Note: every value here is a machine-learned estimate of the named method's result; none was calculated or measured. Some random noise has been added.

Using estimated r2SCAN, we find that the relaxed work of separation (cost per unit area of detaching the film, with the impurity on the more favourable face) for the Rh(111)/Si3N4(0001) (α-silicon nitride structure) boundary decorated with 5.8 atoms of F per square nanometre (remark: not checked against measurements) is 0.2 J/m^2.
The impurity-modified work of separation that estimated r2SCAN assigns to the Ta(110)/GaN(10-10) (wurtzite structure) boundary decorated with P at 0.83 monolayer coverage (remark: not checked against measurements) is 0.6 J/m^2.
Q: What is the estimated r2SCAN dopant segregation energy (positive if the dopant prefers the semiconductor interior to every interface site) for the NbB (relaxed from COD 1511254)/Si(001) interface with N substituting for Si (remark: an idealized interface)? A: -2.36 eV.
[estimated r2SCAN+rVV10] The separation energy per unit area (after relaxation, impurity kept on the side that minimizes the energy) for Bi(0001) bonded to Al-terminated V2AlC(0001) (211 MAX structure) with Cl impurities at 8.7e14 cm⁻² in between (remark: this method has passed no lab check, and failed one on pairs that react) is 0.50 J/m^2.
The pair binding energy (positive means attraction) for neutral pair from neutral constituents obtained with estimated HSE06 for a nearest-neighbor Si<sub>O</sub>–S<sub>O</sub> pair in tetragonal germania is -0.77 eV.
For the vacancy-centred P3ZnV cluster in diamond-cubic Ge (Fd-3m) (remark: all defects neutral), the total binding energy expected from estimated HSE06 is 5.3 eV.
In the case of a single S atom replacing Si placed at the HfO2-on-Si3Ge(001) interface (remark: an idealized interface; a learned potential made the glass), the energy of segregation (dopant at the optimal interface site minus dopant in the semiconductor) from estimated r2SCAN is about -1.3 eV.
The estimated HSE06 data give the binding energy E_b for neutral defects (positive if bound) for the W-H pair (Wᵢ–H_O) in hexagonal La₂O₃ (P3̄m1, no. 164) as 3.05 eV.
Checked the estimated HSE06 pair binding energy (positive = bound) for neutral defects for the Cd_Ca-Cuᵢ complex in calcium difluoride (CaF₂) (#225) and got 1.3 eV.
In the estimated HSE06 description of the Zr_i defect held at a vacancy decorated with three As on adjacent substitutional sites in diamond-cubic Ge (Fd-3m), the incremental binding energy (separate cluster and interstitial minus the combined complex, all neutral) is 2.3 eV.
